Rough figures, taken from calculations and perturbed at random.

With the approximate r2SCAN+rVV10 with HSE06 band edges functional, the E$_v$(GeS) - E$_v$(ZnP$_2$) for Pnma GeS(001) on P43212 ZnP2(001) works out to 0.1 eV.
In the approximate DFT (r2SCAN) description of nickel-vacancy-assisted migration of nickel-site vanadium in fcc Ni, the impurity-vacancy binding energy (positive for attraction) is -0.03 eV.
Note that the approximate PBE0 (+/0) charge transition level above the VBM for the (Mg$_\text{Zr}$–Ti$_\text{Zr}$) defect complex in monoclinic ZrO$_2$ (remark: the host may rearrange around Mg_Zr–Ti_Zr(+1)) is 0.91 eV.
The approximate r2SCAN+rVV10 with HSE06 band edges E$_v$(PbI$_2$) - E$_v$(BiTeBr) for 1L-BiTeBr/1L-PbI$_2$ (remark: this method failed a lab check: barrier for holes) is about 0.14 eV.
Question: For wide model 1 of the a-Ti$_{0.50}$Si$_{0.50}$/Si interface with B_Si in plane 5 (site 8, 4 Si in the first shell), what is the electron barrier height shift in approximate r2SCAN (Ansatz, unrelaxed)? Answer: about 0.5 eV.
For Cl_i at the Si$_{0.5}$Ge$_{0.5}$/Ge(001) heterointerface (1.55×10¹⁴ cm⁻²) (remark: the alloy is an ordered stand-in), approximate hybrid DFT (HSE06) gives the ΔE (interstitial in Ge bulk minus main interface site) as 0.21 eV.
Within the approximate DFT (r2SCAN) approximation, the energy to transfer the dopant from the Si$_{0.5}$Ge$_{0.5}$ interior to the interface for Li_i at the Si$_{0.5}$Ge$_{0.5}$/Ge(001) heterointerface (1.55×10¹⁴ cm⁻²) (remark: the alloy is an ordered stand-in) takes the value about 0.04 eV.
We consider P63/mmc LiO(0001) on P2/c InNbO4(010), for which the approximate r2SCAN+rVV10 with HSE06 band edges E$_c$(LiO) - E$_c$(InNbO$_4$) is about 1.95 eV.
Checked the approximate HSE06 with spin–orbit coupling E$_v$(Si$_{0.71875}$Ge$_{0.28125}$) - E$_v$(Si$_{0.875}$Ge$_{0.0625}$Sn$_{0.0625}$) for the junction between Si$_{1-x}$Ge$_x$ (x = 0.28125) and Si$_{0.875}$Ge$_{0.0625}$Sn$_{0.0625}$, (001) orientation, at the in-plane lattice constant of Si and got -0.02 eV.
For reference, the approximate hybrid DFT (HSE06) energy to transfer the dopant from the GaSb interior to the interface for Te substituting for Sb at the InAs/GaSb(001) heterointerface (1.33×10¹⁴ cm⁻²) is -0.2 eV.
If you need the metastable (+/0) charge transition level above the VBM for the (Al$_\text{Sc}$–H$_\text{i}$) defect complex in cubic Sc$_2$O$_3$, approximate DFT (r2SCAN) gives about 4.5 eV.
The entry for the (F$_\text{O}$–O$_\text{i}$) defect complex in o-HfO$_2$ (#29) (remark: the host may rearrange around F_O–O_i(+1); F_O–O_i(-1) has rearranged away from the named sites) records the approximate hybrid DFT (HSE06) (+/-) charge transition level below the CBM as about 4.1 eV.
The value we adopt for the approximate DFT (r2SCAN) partitioning energy (bulk Ge minus bulk Si) of Ga in place of Ge or Si at the interface of Ge on Si(110) (1.59×10¹⁴ per cm²) is about -0.6 eV.
